Properties predicted by machine learning (not simulated directly):

formula & method & γ_int [J/m^2] \\
\hline
ZrSi deposited on F-terminated diamond(110) & ML-r2SCAN meta-GGA & -3.55 \\
Re3B deposited on O-terminated diamond(001) & ML-r2SCAN meta-GGA & -0.25 \\
TiCu2Al on 3C-SiC(110) & ML-r2SCAN meta-GGA & 2.08 \\
Au3Cu deposited on InAlP2(110) & ML-r2SCAN meta-GGA & 0.56 \\